Estimates, from a fitted model

For each compound: ML-estimated melting point T_m [K]; ML-estimated Young's modulus [GPa]; ML-estimated θ_D [K]; ML-estimated volume per atom [Å³]; ML-estimated bulk modulus [GPa]
Mn2Yb | 1282, 100, 260, 18.07, 67
SiNiO3 | 1771, 200, 660, 10.12, 141
In3Mg | 601, 29, 160, 24.4, 41.1
Cmcm CsCdI3 | 708, 16, 100, 42.2, 13.1
Dy2Se | 2059, 90, 230, 25.6, 68
Br2GeLa2 | 1385, 41, 190, 33.1, 28.9
ScTb | 1547, 65, 220, 28.3, 46.6
SbO4 | 745, 90, 330, 13.90, 41.9